Surrogate-model predictions for possibly hypothetical materials (not calculations):

We ran ML-r2SCAN meta-GGA on Li2TiMoO6 [P-31c] and found that its estimated band gap is 2.78 eV.
We ran ML-r²SCAN+rVV10 with HSE06 band edges on AlSb (110) [F-43m] with an AuZn (110) [Pm-3m] overlayer (remark: this method failed a lab check) and found that its Schottky barrier to the conduction band is 0.98 eV.
We ran ML-r2SCAN meta-GGA on Nb2Ir2InBi [I-42d] (remark: without LO-TO splitting) and found that its maximum zone-center phonon frequency (no LO-TO splitting) is 226 cm-1.
We ran ML-r²SCAN+rVV10 on lithium sodium protactinium selenide (Li2NaPaSe4) [P2/m, No. 10] and found that its hole effective mass mh* is 1.21 m₀.
When scandium tungsten boride (Sc2WB3) [Cmcm, No. 63] is calculated with ML-r2SCAN meta-GGA, the formation enthalpy is -0.64 eV atom⁻¹.
When the (110) surface of Tl2Sb2O(PO4)2 [P21212] is calculated with ML-r2SCAN meta-GGA, the specific surface energy is 0.22 J/m2.
When AlIn3Ga2Ag6O12 [Pbcn] (temperature: 300) is calculated with ML-r2SCAN meta-GGA, the isotropic average of the lattice thermal conductivity tensor at room temperature without isotopic disorder (phonon Boltzmann equation, r2SCAN meta-GGA) is 8.1 W/m-K.
We ran ML-r²SCAN+rVV10 on HfS2 (0001) [P-3m1]/Ba2SnO4 (001) [I4/mmm] (remark: this method failed a lab check) and found that its work of separation W_sep is 0.37 J/m2.
We ran ML-r²SCAN and r²SCAN+rVV10 on Ge2TeS6 [C2/c, No. 15] and found that its high-frequency dielectric constant is 6.81.
When radium beryllium titanium oxide (RaBeTi2O6) [Cm, No. 8] is calculated with ML-r²SCAN+rVV10, the formation enthalpy is -3.27 eV atom⁻¹.
When the (001) facet of Ba-Zn compound Ba3Zn [Cmcm, No. 63] is calculated with ML-RPBE, the CO adsorption energy using the revised PBE functional of Hammer, Hansen and Nørskov is -1.07 eV.
We ran ML-r2SCAN meta-GGA on a neutral Br vacancy in NaCr3As4BrO15 [R3] (Br-rich) and found that its ΔEf is 1.81 eV.
We ran ML-r²SCAN+rVV10 on CoTe4Ir3Se16(107) surface [I4/mmm, No. 139] and found that its vacuum work function is 5.16 eV.
When the ZnSTe (Te fraction 0.4375)/GaAsP (P fraction 0.5) heterojunction on a (110) Si substrate is calculated with ML-HSE06 with spin–orbit coupling (remark: this method failed a lab check), the Ec(GaAs0.5P0.5) - Ec(ZnS0.5625Te0.4375) is 0.01 eV.
When an arsenic-for-selenium substitution in IrGeSe [Pca21, No. 29] is calculated with ML-r²SCAN with HSE06 band edges (remark: further charges may be stable), the E(0/−) - E_VBM is 0.02 eV.
When C solute in Al at 850 K is calculated with ML-r2SCAN meta-GGA, the free energy of solute segregation to grain boundaries is -0.45 eV.
When InRhO3 (10-11) [R-3c] with a LiI (100) [Fm-3m] overlayer is calculated with ML-r²SCAN+rVV10 with HSE06 band edges, the Ev(LiI) - Ev(InRhO3) is 0.03 eV.
We ran ML-HSE06 hybrid DFT on sodium uranium vanadium oxide (NaUV2O7) [P21/c, No. 14] and found that its high-frequency dielectric constant is 4.39.
We ran ML-r²SCAN+rVV10 on MgCdO2 [Cm] and found that its formation enthalpy is -2.04 eV atom⁻¹.
When amorphous La0.58Si0.42O1.443N0.178 is calculated with ML-r2SCAN meta-GGA (remark: a learned potential made the glass), the estimated bandgap energy with band tails included is 3.70 eV.
We ran ML-r²SCAN+rVV10 on AlTlH6C12O5 [P-1, No. 2] and found that its modulus of rigidity (G) is 8.5 GPa.
We ran ML-r2SCAN meta-GGA on calcium copper silicide (CaCu4Si2) [R32, No. 155] and found that its bulk modulus B is 107 GPa.
We ran ML-r²SCAN+rVV10 with HSE06 band edges on BaZn2As2 (0001) [P-3m1] with an YGa2 (10-11) [P6/mmm] overlayer, coincidence cell 2 (remark: this method failed a lab check) and found that its Schottky barrier to the conduction band is 0.36 eV.
We ran ML-r²SCAN+rVV10 on francium cesium copper arsenide (FrCs2Cu3As2) [R-3m, No. 166] and found that its hole effective mass mh* is 0.94 m₀.